# Values estimated by a neural network for known or invented materials

[ML-r2SCAN meta-GGA] Co5 Hf1 La6 N5 Sc1 Zr2 (#10): interband part of Im ε(ω) at a photon energy of 2 eV = 17.3
[ML-r2SCAN meta-GGA] Mg1 N12 Sn6 Ti17 (#62): interband part of Im ε(ω) at a photon energy of 2 eV = 17.6
[ML-r2SCAN meta-GGA] Hf3 Ni2 Ru1 Zn3 (#189): interband part of Im ε(ω) at a photon energy of 2 eV = 16.6
[ML-r2SCAN meta-GGA] Al12 C1 Pd6 (#166): interband part of Im ε(ω) at a photon energy of 2 eV = 24.2
[ML-r2SCAN+rVV10] In3 O2 Y7 (#139): interband part of Im ε(ω) at a photon energy of 2 eV = 16.6
[ML-r2SCAN meta-GGA] Cr1 Mo8 Ni4 Sn2 (#139): interband part of Im ε(ω) at a photon energy of 2 eV = 32.2
[ML-r2SCAN meta-GGA] Y2AuAl (P4/nmm): interband part of Im ε(ω) at a photon energy of 2 eV = 17.0
[ML-r2SCAN meta-GGA] Ni1 Se1 Te2 Y4 (#10): interband part of Im ε(ω) at a photon energy of 2 eV = 6.21
[ML-r2SCAN meta-GGA] V3AlC (Pm-3m): interband part of Im ε(ω) at a photon energy of 2 eV = 22.4
[ML-r2SCAN meta-GGA] Au4 Sr3 Zn4 (#71): interband part of Im ε(ω) at a photon energy of 2 eV = 11.6
[ML-r2SCAN meta-GGA] Au3 Ge4 Sr2 Zn1 (#115): interband part of Im ε(ω) at a photon energy of 2 eV = 11.5
[ML-r2SCAN meta-GGA] Au9 Sn1 Zn2 (#123): interband part of Im ε(ω) at a photon energy of 2 eV = 10.9
[ML-r2SCAN meta-GGA] Ag2 Bi1 Sr8 (#12): interband part of Im ε(ω) at a photon energy of 2 eV = 7.8
[ML-r2SCAN meta-GGA] Ba2 Ga4 Pd3 Pt1 (#115): interband part of Im ε(ω) at a photon energy of 2 eV = 12.2
[ML-r2SCAN meta-GGA] La5Sc6In3Ga4 (I4/m): interband part of Im ε(ω) at a photon energy of 2 eV = 17.7
[ML-r2SCAN+rVV10] Ca2 N1 Sc1 Sr1 (#123): interband part of Im ε(ω) at a photon energy of 2 eV = 7.0
[ML-r2SCAN meta-GGA] Al3 Au4 Fe3 Ge5 Li2 (#8): interband part of Im ε(ω) at a photon energy of 2 eV = 22.9
[ML-r2SCAN meta-GGA] Ga1 In6 Pt6 Sn3 (#123): interband part of Im ε(ω) at a photon energy of 2 eV = 13.6
[ML-r2SCAN meta-GGA] Ca8 Cr3 N8 (#12): interband part of Im ε(ω) at a photon energy of 2 eV = 3.97
[ML-r2SCAN meta-GGA] BaCuBe12 (Fm-3c): interband part of Im ε(ω) at a photon energy of 2 eV = 18.1
[ML-r2SCAN meta-GGA] Ag3 Cu1 Pd17 Pt3 (#157): interband part of Im ε(ω) at a photon energy of 2 eV = 17.1
[ML-r2SCAN meta-GGA] Co1 Fe4 Mg1 (#123): interband part of Im ε(ω) at a photon energy of 2 eV = 18.1
[ML-r2SCAN meta-GGA] PbIrO4 (P1): interband part of Im ε(ω) at a photon energy of 2 eV = 5.92
[ML-r2SCAN meta-GGA] B1 Si2 (#8): interband part of Im ε(ω) at a photon energy of 2 eV = 6.08